Approximate values: calculated results with some random noise added.

At the approximate DFT (r2SCAN) level, the migration barrier (in all three dimensions) for Zr diffusing interstitially in InP (net charge +4) is about 2.5 eV.
This section concerns Ge-vacancy-assisted migration of Ge-site Y in rutile GeO$_2$ (P4$_2$/mnm, net charge -5) (remark: The guest and the vacancy have formal charges of one sign, so they may repel, and be kept together only by the definition), whose migration barrier (within the (1 1 0) plane) in approximate hybrid DFT (HSE06) is about 2.8 eV.
The approximate DFT (r2SCAN) result for the migration barrier (along [0 0 1]) of Be migration by the vacancy mechanism in Ga2O3 (C2/m, β-phase, on Ga's site, paired with a vacancy of Ga, charge -4) (remark: The guest and the vacancy have formal charges of one sign, so they may repel, and be kept together only by the definition) is about 2.2 eV.
For reference, the approximate DFT (r2SCAN) migration barrier (along [0 1 1]) for Ru migration by the vacancy mechanism in TiSi2 (Fddd, C54, on Ti's site, paired with a vacancy of Ti) is 4.62 eV.
Question: For N diffusing interstitially in CdTe (net charge 0, unpaired electrons: 1) (remark: The search reached its limit of time before it had tried every likely hop, so a lower path is likelier than usual), what is the migration barrier (in all three dimensions) in approximate hybrid DFT (HSE06)? Answer: about 0.69 eV.
Here the migration barrier (within the (0 0 1) plane) for Mo diffusing interstitially in rhombohedral LiO$_3$Ta (R3c, net charge +6) (remark: In r2SCAN the search met a form with two or more host atoms on other elements' sites, 2.7 eV under the path's top; The lowest form's or the saddle's largest moves, in the smaller cell and then in HSE06, add up to over 0.8 Å, so HSE06's value is less sure) is given by approximate DFT (r2SCAN) as about 4.54 eV.
Evaluating the migration barrier (within the (0 0 1) plane) for Co diffusing interstitially in hexagonal BN (P6$_3$/mmc, singly positive, unpaired electrons: 2) with approximate hybrid DFT (HSE06) gives 1.1 eV.
The approximate DFT (r2SCAN) functional places the migration barrier (in all three dimensions) for Mn diffusing interstitially in bixbyite O$_3$Sc$_2$ (Ia$\bar{3}$, triply positive, unpaired electrons: 4) at 1.1 eV.
Approximate DFT (r2SCAN) migration barrier (in all three dimensions) for F diffusing interstitially in hcp Co (P6$_3$/mmc): about 0.00 eV.
Result for P diffusing interstitially in zinc-blende BN (F$\bar{4}$3m, singly positive) (remark: At the highest saddle the closed shell isn't the lowest electronic state), approximate hybrid DFT (HSE06) level, migration barrier (in all three dimensions): 3.79 eV.
For Ge migration by the interstitial mechanism in Si3N4 (P63/m, β-phase, charge 0), the approximate hybrid DFT (HSE06) migration barrier (along [0 0 1]) is 0.25 eV.
Our approximate hybrid DFT (HSE06) estimate of the migration barrier (in all three dimensions) for Li diffusing interstitially in 3C-CSi (F$\bar{4}$3m, singly positive) is 1.6 eV.
Our approximate DFT (r2SCAN) estimate of the migration barrier (within the (0 0 1) plane) for H diffusing interstitially in rhombohedral AlLaO$_3$ (R$\bar{3}$c, singly negative) is about 1.2 eV.
Evaluating the migration barrier (in all three dimensions) for Al diffusing interstitially in fluorite-type CaF$_2$ (Fm$\bar{3}$m, triply positive) (remark: 2 of the search's elastic bands or relaxations gave no result, which could hide a lower path) with approximate hybrid DFT (HSE06) gives about 2.3 eV.
For a system consisting of Ta diffusing interstitially in 4H-CSi (P6$_3$mc, net charge 0, unpaired electrons: 1), the approximate hybrid DFT (HSE06) migration barrier (within the (0 0 1) plane) is about 2.06 eV.
If you need the migration barrier (in all three dimensions) for S diffusing interstitially in zinc-blende BN (F$\bar{4}$3m, net charge 0), approximate DFT (r2SCAN) gives 4.95 eV.
